Estimates, from a fitted model

# ML-estimated band gap [eV]
Ca2Sn(NCl)2 2.6
Ba4Sb3Se8F 1.5
cesium rubidium bismuth chloride Cs2RbBiCl6 [Fm-3m] 3.3
ordered Cs1.5K0.5Se 3.0
bismuth yttrium selenide Bi1.95Y0.05Se3 0.41
BaSbTe 0.69
sodium strontium titanium nitride Na3SrTiN3 [R-3] 2.1
Zn0.25Cd0.75SiAs2 1.6
Cd2BiPO6 3.3
cobalt zinc oxide Co0.92Zn0.08O 3.0
Fe0.99Cd0.01Se 0.9
KSr6La2Nb7O27 3.9
gallium cadmium sulfide Ga4CdS7 3.4
Na4Mg0.95Zn0.05Ge2Se6 2.5
Tl4Te3PbI12 1.5
terbium chromium molybdenum oxide TbCrMoO6 1.8